Machine-learning estimates, not calculations

bixbyite In2O3 (space group Ia-3), Cu on In's site next to a vacancy of O; ML-estimated DFT-HSE06; Eb for Cu_In′′ + V_O•• ⇌ (Cu_In-V_O)× (isolated defects minus complex): 2.43 eV
wurtzite GaN (space group P63mc), Si on Ga's site next to interstitial Fe; ML-DFT-HSE06; Eb for Si_Ga• + Fe_i•• ⇌ (Si_Ga-Fe_i)••• (isolated defects minus complex): -1 eV
4H-SiC (space group #186), C-site N next to a Cr interstitial defect; ML-estimated DFT-HSE06 (remark: shallow levels aren't counted); (+1/0) donor level above the valence band: 2.38 eV
alpha-quartz SiO2 (space group #154), Si-site B next to a Cr interstitial defect; ML-predicted DFT-HSE06 (remark: shallow levels aren't counted); (0/-1) acceptor level above the valence band: 6.2 eV
zinc-blende Si0.5Ge0.5 (space group #216), Ge-site Sc next to a H interstitial defect, chemically ordered alloy; ML-DFT-HSE06 (remark: shallow levels aren't counted); (0/-2) transition level above the valence band: 0.99 eV
InP, P-site C next to P-site Ga; surrogate DFT-HSE06; Eb for EF at midgap (isolated defects minus complex): 0.51 eV
ZnTe (space group F-43m), S migration by the vacancy mechanism, zinc-blende, on Te's site, paired with a vacancy of Te, charge -2; ML-predicted DFT-HSE06; migration barrier: 2.2 eV
AlAs (space group F-43m), Ca migration by the vacancy mechanism, zinc-blende, on Al's site, paired with a vacancy of Al, charge -4; estimated DFT-r2SCAN; migration barrier: 2.11 eV
anatase (TiO2), Ti-site Cu next to a H interstitial defect; estimated DFT-HSE06 (remark: shallow levels aren't counted); (+1/0) donor level above the valence band: 0.9 eV
ZnO, Zn-site Ge next to Zn-site Hf; estimated DFT-HSE06; Eb for Ge_Zn× + Hf_Zn•• + e⁻ ⇌ (Ge_Zn-Hf_Zn)• (isolated defects minus complex): 0.42 eV
SnO (space group P4/nmm), Fe migration by the interstitial mechanism, tetragonal, charge 0; ML-DFT-HSE06; migration barrier: 0.61 eV
baddeleyite (ZrO2), O-site Cl next to a Co interstitial defect; ML-estimated DFT-HSE06; Eb for EF at midgap (isolated defects minus complex): -0.1 eV